A fitted model's guesses for real and hypothetical materials (not first-principles results).

According to ML-r²SCAN with HSE06's shift, a-Nb0.55Ga0.23Ti0.22O2.16 (remark: a learned potential made the glass; this method failed a lab check) has a predicted Tauc gap energy ET of 4.21 eV.

At the ML-r2SCAN level, bismuth chromium hafnium oxide (BiCr6HfO12) in R-3 shows a modulus of rigidity of 93 GPa.

At the ML-HSE06 with spin–orbit coupling level, the junction between Al0.75In0.25As and InP0.0625As0.9375 (substrate: InP(001)) (remark: this method failed a lab check) shows a valence-band edge of the first layer above that of the second layer of -0.42 eV.

At the ML-r²SCAN+rVV10 level, Hg2TeCl2 in Pnma shows an incompressibility of 22.5 GPa.

At the ML-HSE06 level, amorphous Ga4Te96 (remark: a learned potential made the glass) shows a predicted band gap Eg excluding band-tail states of 1.10 eV.

At the ML-r2SCAN level, the Mn-Al-Sn compound MnAl2Sn in P1 (remark: without LO-TO splitting) shows a maximum zone-center phonon frequency (no LO-TO splitting) of 352 cm⁻¹.

At the ML-r2SCAN level, a (001)-oriented surface of Ba-La-Sc-Ti compound BaLaSc3Ti3 in C2/m shows a γ_surf of 0.39 J/m².

At the ML-r²SCAN+rVV10 level, a Pd(001)/TiSi(210) stack (remark: this method failed a lab check) shows an ideal work of separation of 4.42 J/m².

According to ML-r²SCAN+rVV10, zinc beryllium telluride (ZnBe2Te3) in I-4m2 (temperature: 300) has an isotope-pure κph at room temperature, averaged over directions (BTE, r2SCAN) of 24.7 W/mK.

According to ML-r²SCAN+rVV10 with HSE06 band edges, the trigonal Pr2O2S(01-11)/cubic In2O3(110) heterojunction (remark: 4f levels left out) has a valence-band edge of the film above that of the substrate of 1.22 eV.

According to ML-HSE06 with spin–orbit coupling, the junction between In0.25Ga0.75As0.6875Sb0.3125 and GaAs (substrate: GaP(001)) (remark: this method failed a lab check) has a conduction-band edge of the second layer above that of the first layer of 0.34 eV.

At the ML-r²SCAN+rVV10 level, a (010)-oriented CaB2N6 surface in Fmm2 shows a γ_surf of 0.42 J/m².

At the ML-r2SCAN level, RaGeF6 in F-43m shows an incompressibility of 36.6 GPa.

At the ML-RPBE level, a (210)-oriented Y4SbPTe2 surface in P2/m shows a γ_surf of 0.42 J/m².

At the ML-r²SCAN+U level, Lu2NiGeO6 in R-3 shows a modulus of rigidity of 84 GPa.

According to ML-r²SCAN+rVV10, mercury manganese telluride (HgMnTe2) in I-42d has a predicted energy gap of 1.02 eV.

At the ML-r2SCAN level, Ra9Al2B3P3O12 in Cm (remark: without LO-TO splitting) shows a maximum zone-center phonon frequency (no LO-TO splitting) of 1374 cm⁻¹.

At the ML-r²SCAN with HSE06's shift level, a-Ge30Se29Te41 (remark: a learned potential made the glass; this method failed a lab check) shows a predicted Tauc gap energy ET of 0.82 eV.

According to ML-r²SCAN+rVV10, InGaTe2Se in C2/m has a ΔEf of -0.47 eV per atom.

At the ML-r²SCAN+U level, Mg/Pd site exchange in magnesium palladium fluoride (MgPdF6) in R-3 (charge: 0) shows a formation energy of a close antisite pair of 2.61 eV.

According to ML-r2SCAN, the Cr-Co-Ni-Ga compound CrCoNiGa in F-43m has a modulus of rigidity of 85 GPa.

At the ML-r²SCAN with hybrid band edges level, the Ge/La0.8Hf0.2O1.6 interface (remark: a learned potential made the glass; this method failed a lab check) shows a conduction band offset (barrier for electrons) of 2.82 eV.

At the ML-r2SCAN level, barium scandium fluoride (BaSc2F8) in C2/m shows a modulus of rigidity of 43.6 GPa.

According to ML-r²SCAN+rVV10, a (010)-oriented LiCa2IBr3F surface in P-1 has an ionization potential of 6.95 eV.